Surrogate-model predictions

The first-neighbour pair formed by Si occupying one Al site and one K atom in place of a host Al atom in wurtzite AlN (P63mc) was studied in ML-predicted HSE06 (remark: shallow levels aren't counted), where its depth of the +1/0 level below the CBM equals 4.39 eV.
Within estimated HSE06, the first-neighbour pair formed by the K_i defect and F substituting for O in cuprite Cu2O is found to have a pair binding energy at total charge +1 of 0.17 eV.
The Zn_Ce substitutional defect adjacent to Ag at a site normally held by Ce in fluorite CeO2 was studied in surrogate HSE06, where its neutral complex dissociation energy equals 1.09 eV.
Within ML-predicted HSE06, the 1NN complex of interstitial Li with one F atom in an interstitial position in germanium is found to have a binding energy associated with F_i(-1) + Li_i(+1) → F_i–Li_i(0) of 0.55 eV.
W in interstitial configuration in charge state +2 in ZnTe (zinc-blende) was studied in ML-predicted HSE06, where its diffusion barrier equals 1.28 eV.
Within ML-HSE06, Hf replacing a Mo atom beside As on the S site in bulk 2H-MoS2 (remark: shallow levels aren't counted) is found to have an energy of the -2/-3 transition above the valence band top of 1.36 eV.
Within estimated HSE06, one S atom in place of a host As atom and Sr at a site normally held by Al on neighbouring sites in zinc-blende AlAs is found to have a binding energy (positive if they attract) (between neutral defects) of 2.63 eV.
Within estimated HSE06, Pd occupying one C site immediately neighbouring Ti on the C sublattice in diamond is found to have a binding energy (positive if they attract) (between neutral defects) of 1.93 eV.
Within ML-predicted HSE06, F on O's site next to P on O's site in baddeleyite-type HfO2 is found to have a binding energy (positive if they attract) (F_O(+1) + P_O(+5) → F_O–P_O(+6)) of -0.77 eV.
A complex of Na replacing a Si atom and an extra, interstitial Li atom in α-quartz SiO2 was studied in ML-estimated HSE06, where its association energy for Na_Si(-2) + Li_i(+1) → Na_Si–Li_i(-1) equals 3.12 eV.
The C_Al-V_Al pair with charge -2 in θ-Al2O3 was studied in estimated r2SCAN, where its migration barrier equals 3.26 eV.
Within estimated r2SCAN, As on the Si site paired with a Si vacancy, q = +2 in SiC (3C) is found to have a migration barrier of 6.41 eV.
The Ag_Si-Sn_Si pair in beta-Si3N4 was studied in estimated HSE06, where its reaction energy gain for Ag_Si(+1) + Sn_Si(0) → Ag_Si–Sn_Si(+1) equals 0.13 eV.
Within ML-estimated HSE06, a Ti_In substitution beside Ti on the Ga site in crystalline InGaZnO4, with Ga and Zn ordered in rows is found to have a binding energy for Ti_Ga(+1) + Ti_In(+1) → Ti_Ga–Ti_In(+2) of -0.17 eV.
A complex of substitutional Hf on the Sn sublattice and a Mn atom at an interstitial site in litharge-type SnO was studied in estimated HSE06, where its complex binding energy, Hf_Sn(0) + Mn_i(+2) → Hf_Sn–Mn_i(+2) equals 0.23 eV.
Within ML-r2SCAN, interstitial Ru carrying total charge +1 in zinc-blende CdTe is found to have a long-range migration barrier of 0.66 eV.
Within surrogate HSE06, the W_Si-V_Si pair in zircon-type ZrSiO4 is found to have an energy gain upon W_Si(+2) + v_Si(-1) → W_Si–v_Si(+1) of 1.2 eV.
An extra Co atom between lattice sites next to C substituting for Se in 2H-WSe2 (P63/mmc) was studied in ML-predicted HSE06 (remark: shallow levels aren't counted), where its 0/-1 level below the conduction band minimum equals 0.72 eV.
Br on the O site next to Na on the Ga site in monoclinic Ga2O3 was studied in ML-predicted HSE06 (remark: shallow levels aren't counted), where its ε(0/-1) − E_V equals 1.17 eV.
The Nb_Ti-Te_O pair in anatase TiO2 was studied in ML-HSE06 (remark: shallow levels aren't counted), where its thermodynamic +5/+3 level above the valence band equals 1.56 eV.
Na on Si's site next to Pd on Si's site in diamond cubic Si was studied in ML-predicted HSE06, where its association energy for Na_Si(0) + Pd_Si(0) → Na_Si–Pd_Si(0) equals 1.86 eV.
Within estimated HSE06, In at a B site beside a C_N substitution in BN (F-43m) (remark: shallow levels aren't counted) is found to have a +2/+1 charge-state transition energy above the VBM of 0.2 eV.
Within estimated r2SCAN, Zr migration by the interstitial mechanism in GaSb (F-43m) (zinc-blende, charge +1) is found to have a kinetic barrier to long-range diffusion of 1.74 eV.
Substitutional Ti on the Zr sublattice next to Ti in place of one Zr atom in monoclinic ZrO2 (P21/c) was studied in ML-estimated HSE06 (remark: shallow levels aren't counted), where its 0/-1 ionization level above the VBM equals 3.68 eV.
The Cl interstitial with one Al atom in place of a host Ga atom as its nearest neighbour in wurtzite GaN was studied in estimated HSE06, where its binding energy of the neutral pair equals 0.29 eV.
The first-neighbour pair formed by a single Sc atom replacing Zn and Ag on the Zn sublattice in wurtzite ZnO was studied in ML-predicted HSE06, where its binding energy for Ag_Zn(0) + Sc_Zn(+1) → Ag_Zn–Sc_Zn(+1) equals 0.16 eV.
Within ML-HSE06, B on Mg's site next to Mn on Mg's site in periclase (MgO) (remark: shallow levels aren't counted) is found to have a +4/+3 level relative to the VBM of 0.19 eV.
Zr on Ca's site next to a vacancy of Ca in fluorite CaF2 was studied in estimated HSE06 (remark: shallow levels aren't counted), where its transition level below conduction band (+2/+1) equals 8.45 eV.
F on O's site next to Se on O's site in bixbyite In2O3 (Ia-3) was studied in surrogate HSE06, where its reaction energy gain for F_O(+1) + Se_O(0) → F_O–Se_O(+1) equals 0.18 eV.
Within ML-predicted HSE06, B on Ge's site next to O on Si's site in zinc-blende SiGe (an ordered alloy) (remark: shallow levels aren't counted) is found to have a transition level above valence band (0/-1) of 0.75 eV.
Within estimated HSE06, a nearest-neighbor pair of S on the O site and Al at a Hf site in HfZrO4 (Pc) (an ordered alloy) is found to have a binding energy (positive if they attract) (Al_Hf(-1) + S_O(0) → Al_Hf–S_O(-1)) of 1.08 eV.
A Te_As substitution paired with an extra, interstitial Mn atom in zinc-blende GaAs was studied in surrogate HSE06 (remark: shallow levels aren't counted), where its (+1/0) level measured from the valence band maximum equals 1.34 eV.